Estimated by a model fitted to DFT

| Compound | Symmetry | Case | Theory | Result |
|---|---|---|---|---|
| Si2N2O | - | Ga on interstitial sites with charge +3, orthorhombic | ML-predicted r2SCAN | activation energy for migration 0.73 eV |
| GeO2 | P3121 | S_int carrying total charge -2, α-quartz | ML-HSE06 | rate-limiting migration barrier 0.54 eV |
| Y2O3 | Ia-3 | -1 state of P on the O site paired with a O vacancy, bixbyite | ML-estimated HSE06 | migration barrier 3.05 eV |
| zinc-blende GaP | - | W_Ga–V_Ga complex [0] | surrogate r2SCAN | hopping barrier for long-range diffusion 2.34 eV |
| orthorhombic YF3 | - | interstitial Co, q = +1 | ML-predicted HSE06 | activation energy for migration 1.34 eV |
| SiC | P63mc | migration of interstitial As, 4H, charge 0 | ML-estimated r2SCAN | rate-limiting migration barrier 1.48 eV |
| Al2O3 | R-3c | N migration by the interstitial mechanism, corundum, charge +1 | surrogate r2SCAN | migration enthalpy 2.75 eV |
| La2O3 | P-3m1 | diffusing Si interstitials carrying total charge +2, hexagonal | ML-r2SCAN | migration energy 1.58 eV |
| indium(III) phosphide (InP) | - | vanadium hopping between interstitial positions, 3+ charge state | ML-predicted r²SCAN | migration barrier 1.42 eV |
| ZnS | F-43m | diffusing Ti interstitials in charge state +1, zinc-blende | surrogate HSE06 | migration enthalpy 1.35 eV |
| wurtzite BeO | - | Cr in interstitial configuration with charge +2 | estimated r2SCAN | migration barrier 1.64 eV |
| Ga2O3 | - | interstitially diffusing Ni in the +3 charge state, β-phase | estimated HSE06 | migration enthalpy 0.5 eV |